Estimated by a model fitted to DFT

According to ML-r2SCAN+rVV10, PdCu3 (110) with a Co2MnSn (100) overlayer has a work of separation of 3.77 J/m².
According to ML-r2SCAN+rVV10, ErMg (100) with a Cu (100) overlayer has a work of separation of 2.83 J/m².